# Properties predicted by machine learning for materials that may not exist

ML-r2SCAN with HSE06 band edges predicts that InBi/AlP(001) (remark: this method failed a lab check) has an electron barrier of 0.90 eV.

ML-DFT-HSE06 predicts that Si on Ga's site in GaSb in F-43m (remark: further charges may be stable) has a transition level above valence band (+1/0) of 0.89 eV.

ML-DFT-r2SCAN predicts that amorphous HfO2 with a crystalline Ti3AlRh4 overlayer (remark: a learned potential made the glass; this method failed a lab check) has an effective work function of 3.94 eV.

ML-r2SCAN with HSE06 band edges gives Y vacancy in Y4Zr3O12 in P-1 (remark: further charges may be stable) a transition level above valence band (+1/0) of 1.33 eV.

ML-HSE06 + spin-orbit coupling predicts that the interface of In0.5Al0.1875Ga0.3125As with InxGa1−xP (x = 0.8125), pseudomorphic on InP(001) (remark: this method failed a lab check) has an electron barrier from the first layer into the second of 0.16 eV.

ML-r2SCAN+rVV10 predicts that CaLa3N in Pm-3m has a plasma frequency of 3.55 eV.

ML-DFT-r2SCAN gives amorphous HfSiO4 with a crystalline Ag3Pt overlayer (remark: a learned potential made the glass; this method failed a lab check) an effective work function of 4.80 eV.

ML-r2SCAN+rVV10 gives Au(001) on NbN(001) (rock salt structure) (remark: this method failed a lab check) a work of separation of 2.05 J/m².

ML-DFT-r2SCAN predicts that Ca3MgO4 in P4 has a mean lattice thermal conductivity with one isotope of each element at 300 K by the Boltzmann equation in r2SCAN of 6.9 W/(m K).

ML-HSE06 with spin-orbit coupling where it matters, over all directions gives ZnCN2 (zinc cyanamide) in I-42d a mean electron mass of 0.69 m_e.

ML-DFT-HSE06 predicts that Li5Na3Sn4O12 in C2/m has an energy of formation of -1.83 eV/atom.

ML-DFT-r2SCAN predicts that a (110) slab of CaMgO2 (calcium magnesium oxide) in Pmc2_1 has a surface energy of 1.08 J/m2.